orthorhombic NiSiTe [No. 61], (101) face | ML-DFT-r2SCAN | surface energy per unit area: 0.6 J/m²
tetragonal Nb-Co compound Nb8Co [No. 139] | ML-DFT-r2SCAN | modulus of rigidity: 44 GPa
crystalline Cu3Au on amorphous ZrO2 | ML-DFT-r2SCAN (remark: a learned potential made the glass) | unrelaxed W_sep: 0.8 J/m²
monoclinic CrWO6 (chromium tungsten oxide) [No. 12] | ML-DFT-HSE06 | predicted VBM–CBM gap: 2.4 eV
Zn2Si2SbAs3 [C2], Al on Zn's site | ML-r2SCAN with HSE06 band edges (remark: further charges may be stable) | ε(+/0) − Ev: 1.4 eV
triclinic Mg2SiHg2GeAs4P4 [No. 2], vacancy on the magnesium sublattice (VMg), in the growth that favours it most | ML-r2SCAN with HSE06 band edges (remark: further charges may be stable) | defect formation energy at mid-gap: 1.5 eV
monoclinic Cu2Mg2O3 (copper magnesium oxide) [No. 6] | ML-DFT-r2SCAN | modulus of rigidity: 48 GPa
rhombohedral CsRbGa2H8 (cesium rubidium gallium hydride) [No. 166], substitutional ruthenium impurity at the cesium site (RuCs) | ML-r2SCAN with HSE06 band edges (remark: further charges may be stable) | ε(+/0) − Ev: 3.0 eV
monoclinic Ta-Nb-Al compound Ta2Nb2Al [No. 12] | ML-DFT-r2SCAN | ħω_p: 3.8 eV
BaSrCoF7 [P2/c] | ML-r2SCAN+U | ΔHf: -3.4 eV atom⁻¹
BaTiO3(11-20) (R3m) with a TbHg(100) (Pm-3m) overlayer | ML-r2SCAN+rVV10 with HSE06 band edges (remark: this method failed a lab check; 4f levels left out) | n-SBH: 0.2 eV
monoclinic Ba12InSe18H4 [No. 12] | ML-r2SCAN+rVV10 | predicted VBM–CBM gap: 0.2 eV